# Machine-learning estimates for possibly hypothetical materials (not simulated directly)

1. Li2CuVO4 (I-42m), (101) surface, from the bulk band edges: ML-hybrid DFT (HSE06) ionization potential 5.00 eV
2. CdCa4O5 (P-4m2): ML-hybrid DFT (HSE06) predicted bandgap energy 3.31 eV
3. V₂Ga₅/Si(110) contact, with P segregation: ML-DFT (r2SCAN) γ_int 0.83 J m⁻²
4. Zn₇Y₅ (C2/m, no. 12): ML-DFT (r2SCAN) plasma frequency ωp 2.83 eV
5. amorphous Si60Co40 oxynitride with 11% N: ML-DFT (r2SCAN) (remark: a learned potential made the glass) static relative permittivity εr 6.54
6. CoAl(110) on top of rock salt-type SrO(001): ML-r²SCAN+rVV10 with HSE06 band edges Schottky barrier Φn 2.65 eV
7. Li₂PaI₆ (P4₂/mnm, no. 136): ML-DFT (r2SCAN) electron effective mass m* 15.3 mₑ
8. (1 0 0)-oriented SnIr₂O₅ surface (C2/c, no. 15): ML-r²SCAN+rVV10 surface energy per unit area 1.23 J m⁻²
9. ordered CdTe₀.₅Se₀.₅ (P-4m2, no. 115), Cd interstitial migration, ion charge: 2, path: the easiest: ML-r²SCAN+rVV10 on a learned potential's paths Em 0.40 eV
10. Zr2CoNiIr2Rh2 (P-4m2): ML-DFT (r2SCAN) B0 222 GPa
11. Be₅Al₆Sn₅As₁₆ (P-4, no. 81): ML-hybrid DFT (HSE06) predicted bandgap energy 1.44 eV
12. K₂LiCoH₆ (Pnnm, no. 58): ML-r²SCAN+rVV10 effective mass of holes 48 mₑ